All results below come from a machine-learned surrogate that estimates what the named method would give; none is a calculation or measurement. Some random noise has been added.

In the case of a single Ni interstitial in the interfacial region of Sr/Ge(001) (remark: an idealized interface), the segregation energy (negative when the best interface site is more stable than a site inside the semiconductor) from ML-estimated r2SCAN is about -1.5 eV.
Going by ML-estimated r2SCAN, the energy of segregation (dopant at the optimal interface site minus dopant in the semiconductor) for a single Ag interstitial at the interface between NbO (relaxed from COD 1010410) and Ge(111) (remark: an idealized interface) should be -2.7 eV.
For interstitial Cl at the interface between Lu3Si5 and Ge(001) (remark: an idealized interface), we find the ML-estimated r2SCAN segregation energy (energy change on moving the dopant from inside the semiconductor to its most stable interface site) to be -4.3 eV.
The entry for a single Cl interstitial at the SiGe(110) face beneath a layer of Ti (hcp) (remark: an idealized interface) records the ML-estimated r2SCAN best-site segregation energy as -3.38 eV.
For the dopant segregation energy (positive if the dopant prefers the semiconductor interior to every interface site) of La3In on Si(001) with the Se-on-Si substitution at the interface (remark: an idealized interface), ML-estimated r2SCAN yields -3.45 eV.
Within the ML-estimated r2SCAN approximation, the dopant segregation energy (positive if the dopant prefers the semiconductor interior to every interface site) for S on a host lattice site in the interfacial region of Pt2Ge/Si(001) (remark: an idealized interface) takes the value -2.1 eV.
Note on Li at an interstitial site where Nb3Ge meets Si(001) (remark: an idealized interface): dopant segregation energy with ML-estimated r2SCAN is -0.8 eV.
The ML-estimated r2SCAN segregation energy per atom (most stable interface position minus a position inside the semiconductor) for the Mg-on-Si substitution where Sc meets SiGe(001) (remark: an idealized interface) is -1.80 eV.
ML-estimated r2SCAN predicts the interfacial segregation energy for Zr (hcp) on Si(111) with a substitutional Sb atom at the interface (remark: an idealized interface) to be -1.4 eV.
In ML-estimated r2SCAN, the segregation energy (final minus initial energy as the dopant leaves the semiconductor interior for the best interface site) associated with substitutional C at the junction of Hf5Si3 and Si(111) (remark: an idealized interface) is -1.35 eV.
Here the interfacial segregation energy for Nb at an interstitial site placed at the amorphous Hf0.6Mg0.4O1.6-on-Si(001) interface (remark: an idealized interface; a learned potential made the glass) is given by ML-estimated r2SCAN as about 0.0 eV.
Question: For Se on a host lattice site at the TaB2 (AlB2 type)/SiGe(110) interface (remark: an idealized interface), what is the dopant segregation energy in ML-estimated r2SCAN? Answer: about -2.6 eV.
If you need the segregation energy (dopant energy at the best interface site minus that inside the semiconductor) for an interstitial vanadium atom at the interface of SiGe(110) with an overlayer of Re (hcp) (remark: an idealized interface), ML-estimated r2SCAN gives -2.62 eV.
For an interface between Ga and Ge(001) containing one Cu atom in an interstitial position (remark: an idealized interface), we find the ML-estimated r2SCAN interfacial segregation energy to be -1.2 eV.
The ML-estimated r2SCAN functional places the minimum segregation energy (interface minus semiconductor interior, at the most favourable site) for an interstitial Nb atom at the interface of ZrSi2 on Ge(001) (remark: an idealized interface) at -2.6 eV.
